Estimates for ideal, clean interfaces

When a Ca(111) coating on Co2Si-type Ni₂Si(100) is calculated with surrogate r²SCAN+rVV10 (remark: this method has passed no lab check, and failed one on pairs that react), the work of separation is 2.65 J/m².
When a CoAl(110) coating on cuprite-type Cu₂O(111) is calculated with surrogate r²SCAN+rVV10 (remark: this method failed a lab check: a work of adhesion's change between two substrates), the work of separation is 2.4 J/m².
We ran surrogate r²SCAN+rVV10 on a film of hexagonal CrSi₂(10-10) on orthorhombic InBr(010) and found that its work of separation is 1.28 J/m².
We ran surrogate r²SCAN+rVV10 on a film of cubic LaH₂(111) on cubic SrTl(110) and found that its work of separation is 1.05 J/m².
When a Co(0001) coating on Ca-terminated orthorhombic perovskite-type CaTiO₃(010) is calculated with surrogate r²SCAN+rVV10 (remark: this method failed a lab check: a work of adhesion's change between two substrates), the work of separation is 1.17 J/m².
We ran surrogate r²SCAN+rVV10 on a film of rhombohedral Ti₅Al₂C₃(0001) on rhombohedral NiS(11-20) and found that its work of separation is 4.1 J/m².
When a Ti(0001) coating on TiSi₂(010) (C54 type) is calculated with surrogate r²SCAN+rVV10 (remark: this method has passed no lab check, and failed one on pairs that react), the work of separation is 4.17 J/m².
When a film of orthorhombic SrRuO₃(010) on fcc Cu(110) is calculated with surrogate r²SCAN+rVV10, the work of separation is 2.3 J/m².
We ran surrogate r²SCAN+rVV10 on a film of tetragonal CoPt(101) on cubic KCl(110) (remark: this method failed a lab check: work of separation) and found that its work of separation is 0.52 J/m².
When a film of hexagonal LaGa₂(0001) on rhombohedral Ga₂O₃(10-11) is calculated with surrogate r²SCAN+rVV10 (remark: this method failed a lab check: work of separation), the work of separation is 2.98 J/m².
We ran surrogate r²SCAN+rVV10 on a film of cubic YZn(100) on fcc Cu(110) and found that its work of separation is 3.47 J/m².
When a film of fcc Co(100) on SiO₂(101) [P4₁2₁2] is calculated with surrogate r²SCAN+rVV10 (remark: this method failed a lab check: work of separation), the work of separation is 1.76 J/m².
We ran surrogate r²SCAN+rVV10 on a film of cubic RbBr(100) on trigonal SrZn₂P₂(0001) and found that its work of separation is 0.37 J/m².
When a CoAl(110) coating on anti-rutile-type Ti₂N(110) is calculated with surrogate r²SCAN+rVV10 (remark: this method has passed no lab check, and failed one on pairs that react), the work of separation is 3.2 J/m².
We ran surrogate r²SCAN+rVV10 on a film of β-Ta₂N(11-2-1) on fcc Pd(111) and found that its work of separation is 4.65 J/m².
We ran surrogate r²SCAN+rVV10 on a film of vacancy-ordered double perovskite Cs₂ZrCl₆(111) on wurtz-stannite Cu₂MgSiS₄(010) and found that its work of separation is 0.27 J/m².
We ran surrogate r²SCAN+rVV10 on a film of hexagonal MoC(10-10) on hexagonal Hf(0001) and found that its work of separation is 6.09 J/m².
When a film of tetragonal FePt(100) on cubic SrS(100) is calculated with surrogate r²SCAN+rVV10 (remark: this method failed a lab check: work of separation), the work of separation is 1.01 J/m².
When a film of tetragonal Ti₅Te₄(100) on rhombohedral NdAlO₃(11-20) is calculated with surrogate r²SCAN+rVV10 (remark: this method failed a lab check: work of separation), the work of separation is 0.69 J/m².
We ran surrogate r²SCAN+rVV10 on a film of B2 TiRe(100) on hexagonal V₂AlC(10-10) and found that its work of separation is 3.34 J/m².
When a film of rhombohedral GaF₃(10-14) on cubic PbTe(100) is calculated with surrogate r²SCAN+rVV10, the work of separation is 0.52 J/m².
We ran surrogate r²SCAN+rVV10 on a film of tetragonal Mo₅Si₃(110) on rhombohedral RbErO₂(10-14) (remark: this method failed a lab check: work of separation) and found that its work of separation is 1.28 J/m².
When a film of NiAs-type RhTe(10-10) on TiSi₂(001) [Fddd] is calculated with surrogate r²SCAN+rVV10, the work of separation is 2.06 J/m².
We ran surrogate r²SCAN+rVV10 on a film of monoclinic NbSb₂(001) on α-Mg₃Sb₂(10-11) (remark: this method failed a lab check: work of separation) and found that its work of separation is 1.31 J/m².
When a film of cubic AuZn(111) on fcc Ag(111) is calculated with surrogate r²SCAN+rVV10, the work of separation is 2.07 J/m².
We ran surrogate r²SCAN+rVV10 on a film of cubic Fe₃O₄(100) on cubic GeTe(100) (remark: this method failed a lab check: work of separation) and found that its work of separation is 1.07 J/m².
We ran surrogate r²SCAN+rVV10 on a film of rhombohedral Bi₂Te₂Se(0001) on tetragonal Ba₄As₂O(001) and found that its work of separation is 0.51 J/m².
We ran surrogate r²SCAN+rVV10 on a film of rhombohedral LaCuO₃(01-12) on fcc Co(110) and found that its work of separation is 3.85 J/m².
When F-43m ZnTe(110) on Im-3 IrAs3(110) is calculated with surrogate r²SCAN+rVV10, the work of separation is 1.05 J/m².
When a film of PuBr3-type DyCl₃(010) on rhombohedral BiI₃(01-12) is calculated with surrogate r²SCAN+rVV10, the work of separation is 0.2 J/m².
When Pna21 MgGeN2(010) on Pna21 CdP2(110) is calculated with surrogate r²SCAN+rVV10, the work of separation is 0.83 J/m².
When a film of hexagonal AlN(11-20) on rhombohedral LaAlO₃(10-14) is calculated with surrogate r²SCAN+rVV10, the work of separation is 2.11 J/m².